# Properties predicted by machine learning for known or invented materials (not first-principles results)

crystal  space group  functional  Fermi-level density of states [per eV per atom]
Sr2AlCo2As13  P-1  ML-DFT-r2SCAN  0.121